1. La3Pd2(10-14) surface in R-3: ML-r2SCAN surface energy 0.9 J/m²
2. Gd2O3(110) surface in P-42_1c: ML-r2SCAN+rVV10 surface energy 1.3 J/m²